Estimates, from a fitted model

ML-estimated refractive index n
NaAgCO₃ 1.74
Cs3Cu3Cl7.4Br0.6OH 1.75
RbHgCl₃ 1.75
FeAg₂SO₅ 1.86
K₂OsF₆ 1.54
Cs₂HgC₄N₄ 1.48
Na₃Sm₂Zn₁₂Sb₃O₂₄ 1.92
LiCaAl₂F₉ 1.37
Ca₂Sn₇O₁₆ 1.96
NaK₂AsS₄ 1.92
CaBr2(H2O)2 1.68
CaGe(SiO₃)₃ 1.63
Ba₂NbIn₀.₉₇Fe₀.₀₃La₀.₀₃₆O₆.₀₅ 2.14
KHTiO₃ 1.84
Ag₃FeMo₄O₁₅ 2.36
BiClSe 3.04